Estimated by a model fitted to DFT

| Compound | Theory | Remark | Interfacial work of separation [J/m^2] |
|---|---|---|---|
| Pm3̄m ScAl₃(110) on Pnma CsPbBr₃(010) | ML-r2SCAN+rVV10 | this method failed a lab check: work of separation | 1.2 |
| Pm3̄m NbO(100) on Pm3̄m SrTl(110) | ML-r2SCAN+rVV10 | - | 1.7 |
| Pnma MoO₃(100) on I4/mmm KrF₂(101) | ML-r2SCAN+rVV10 | - | 0.1 |
| P6₃mc CdS(112̄0) on I4/mmm BaO₂(110) | ML-r2SCAN+rVV10 | - | 0.5 |
| P6/mmm VB₂(101̄1) on Pnma Ni₂Ge(101) | ML-r2SCAN+rVV10 | - | 3.2 |
| P6₃/mmc BN(0001) on Fm3̄m SrSe(100) | ML-r2SCAN+rVV10 | - | 0.3 |
| Cmcm HfGe₂(010) on P4₂/mnm MgF₂(100) | ML-r2SCAN+rVV10 | this method failed a lab check: work of separation | 0.8 |
| Fd-3m Bi2Ru2O7(110) on P4/nmm LiOH(001) | ML-r2SCAN+rVV10 | this method failed a lab check: work of separation | 0.6 |
| P6₃/mmc Re(0001) on P3₁21 Te(101̄0) | ML-r2SCAN+rVV10 | this method failed a lab check: work of separation | 2.6 |
| I4/m Zr₅Te₄(100) on I4̄ ZnAl₂Se₄(001) | ML-r2SCAN+rVV10 | this method failed a lab check: work of separation | 0.6 |
| P3̄m1 SrMg₂Sb₂(0001) on P4̄m2 AlGaAs₂(100) [zincblende (110)] | ML-r2SCAN+rVV10 | - | 0.8 |
| Pnma GeSe(100) on R-3c ZnCO3(10-14) | ML-r2SCAN+rVV10 | - | 0.4 |
| P3̄m1 NiTe₂(0001) on I4/mcm TlInSe₂(110) | ML-r2SCAN+rVV10 | this method failed a lab check: work of separation | 0.4 |
| Pm3̄m TmIn₃(111) on P2₁3 RhSi(111) | ML-r2SCAN+rVV10 | - | 3 |
| I4₁/amd YSi₂(101) on Cmc2₁ Rb₂S₃(010) | ML-r2SCAN+rVV10 | this method failed a lab check: work of separation | 1.8 |
| Pnma ZrPtGe(100) on Fm-3m LuS(100) | ML-r2SCAN+rVV10 | - | 2.1 |
| P6₃/mmc NiSb(0001) on P3̄c1 Mg₄Nb₂O₉(0001) | ML-r2SCAN+rVV10 | this method failed a lab check: work of separation | 1.1 |
| Pnma Cr₃C(001) on P4/mmm CoPt(101) | ML-r2SCAN+rVV10 | - | 5 |
| P3̄m1 SrMg₂Sb₂(101̄1) on P4₂/mmc PtS(110) | ML-r2SCAN+rVV10 | - | 1.4 |
| P4/mmm FePt(100) on I-4 ZnGa2Se4(100) | ML-r2SCAN+rVV10 | this method failed a lab check: work of separation | 1.4 |
| P4/mmm NbIr(101) on Cmcm TiSi₂(010) | ML-r2SCAN+rVV10 | - | 4.5 |
| Pnma Ni₂Ge(100) on Im3̄m K(100) | ML-r2SCAN+rVV10 | - | 1.3 |
| Y(0001) on ZrC(110) (rock salt structure) | ML-r2SCAN+rVV10 | this method has passed no lab check, and failed one on pairs that react | 3.9 |
| Pm3̄m CsAu(110) on Fm3̄m Rb₂SnCl₆(110) | ML-r2SCAN+rVV10 | - | 0.3 |